Read every value below as a machine-learned estimate of what the stated method would give, not as a calculation or measurement. Some random noise has been added.

The dopant segregation energy for Be substituting for Si at the Si (001) face beneath a layer of PtIn₂ (remark: an idealized interface), according to surrogate r2SCAN meta-GGA, is -1.9 eV.
When a nearest-neighbor P_O–Fe_i pair in hafnia (Pca21) is treated with surrogate HSE06 hybrid DFT, the E_bind (neutral pair from neutral constituents, isolated defects minus complex) is about 4.1 eV.
Density functional theory with surrogate r²SCAN+rVV10 puts the work of separation for TiSi₂ (111) (C49 structure) covered first with 4.4 atoms/nm² of H and then with TiN (001) (remark: this method has passed no lab check, and failed one on pairs that react) at about 1.13 J/m².
The surrogate HSE06 hybrid DFT incremental interstitial binding energy for the Mn_i defect bound to a monovacancy with three Mg substituted in its first shell in Si (remark: all defects neutral) is 2.6 eV.
With the surrogate r2SCAN meta-GGA functional, the relaxed separation work for Ti (0001) on BaO-terminated BaZrO₃ (001) (cubic perovskite type) with 8.5 H atoms per square nanometre trapped beneath the film (remark: not checked against measurements) works out to 0.98 J/m².
The solute segregation energy (energy with the dopant at its preferred interface site less that with it in the semiconductor) for Ga occupying one Si site at the interface of Si (001) with an overlayer of Cu₂As (remark: an idealized interface), according to surrogate r2SCAN meta-GGA, is -1.1 eV.
Applied to a C(i)-F(i) pair in ceria (CeO2), surrogate HSE06 hybrid DFT gives the binding energy (positive if they attract) (between neutral defects) as 1.4 eV.
The predicted segregation energy (negative when the best interface site is more stable than a site inside the semiconductor) for an interstitial Cr atom in the interfacial region of TiSi/Ge (110) (remark: an idealized interface), using surrogate r2SCAN meta-GGA, is -3.03 eV.
For the Mg$_\text{Ge}$–Sc$_\text{Ge}$ center in zincblende SiGe (F$\bar{4}$3m, cubic, ordered alloy), the surrogate HSE06 hybrid DFT pair binding energy (neutral defects, energy cost of separating the pair) is 0.7 eV.
For C at an interstitial site next to Ge at the Hf position in ordered Hf₀.₅Zr₀.₅O₂ (No. 7, ordered alloy phase), the binding energy (positive if they attract) (between neutral defects) expected from surrogate HSE06 hybrid DFT is 2.4 eV.
